Estimates for ideal, clean interfaces

thortveitite-structured Y2Si2O7(111) with a La(001) overlayer by ML-predicted r²SCAN+rVV10 (remark: this method failed a lab check: a work of adhesion's change between two substrates) => work of separation 1.3 J/m²
cubic TiN(100) on a rhombohedral MoB2(10-11) substrate by ML-predicted r²SCAN+rVV10 => work of separation 2.8 J/m²
tetragonal BaWO4(001) on a monoclinic ZrSe3(001) substrate by ML-predicted r²SCAN+rVV10 => work of separation 0.3 J/m²
hexagonal SrPd5(10-10) on a hexagonal Zr(10-10) substrate by ML-predicted r²SCAN+rVV10 => work of separation 5.2 J/m²
Pna21 CdP2(100) on Pmc21 AlGaN2(010) [wurtzite (10-10)] by ML-predicted r²SCAN+rVV10 => work of separation 1.5 J/m²
ReO3-type ScF3(100) on an orthorhombic SrBi2Ta2O9(100) substrate by ML-predicted r²SCAN+rVV10 => work of separation 1.5 J/m²
tetragonal PdHg(111) on a rhombohedral RbTmS2(0001) substrate by ML-predicted r²SCAN+rVV10 (remark: this method failed a lab check: work of separation) => work of separation 0.5 J/m²
FeB-structured TiB(210) with a Fe(110) overlayer by ML-predicted r²SCAN+rVV10 (remark: this method has passed no lab check, and failed one on pairs that react) => work of separation 4.5 J/m²
tetragonal Nb3B2(110) on a D0a Cu3Al(021) substrate by ML-predicted r²SCAN+rVV10 => work of separation 3.8 J/m²
Fd-3m ZrMo2(111) on P6/mmm TaB2(0001) by ML-predicted r²SCAN+rVV10 => work of separation 6.6 J/m²
orthorhombic YGe(001) on a trigonal SrSb2O6(10-12) substrate by ML-predicted r²SCAN+rVV10 (remark: this method failed a lab check: work of separation) => work of separation 2.2 J/m²
P6/mmm YCo5(10-10) on Pm-3m TiRe(100) by ML-predicted r²SCAN+rVV10 => work of separation 5.3 J/m²
hexagonal AlB2(10-11) on an orthorhombic Au2O3(100) substrate by ML-predicted r²SCAN+rVV10 (remark: this method failed a lab check: work of separation) => work of separation 5.2 J/m²
cubic FeNi3(110) on a cubic CoCr2O4(110) substrate by ML-predicted r²SCAN+rVV10 (remark: this method failed a lab check: work of separation) => work of separation 1.8 J/m²
cubic ZrB12(100) on a hexagonal Dy(10-10) substrate by ML-predicted r²SCAN+rVV10 => work of separation 4.1 J/m²
trigonal boria-structured B2O3(01−11) with a TiAl(101) overlayer by ML-predicted r²SCAN+rVV10 (remark: this method failed a lab check: a work of adhesion's change between two substrates) => work of separation 0.6 J/m²